Properties predicted by machine learning:

Task: estimate the ML-r2SCAN+rVV10 result for the 1T-TaSe$_{2}$/ML HfSe$_{2}$ contact.
Answer: work per unit area to rigidly separate the interface 0.26 J/m^2

Task: estimate the ML-r2SCAN+rVV10 result for the Mo (110)/ML GeSe contact.
Answer: work per unit area to rigidly separate the interface 4.15 J/m^2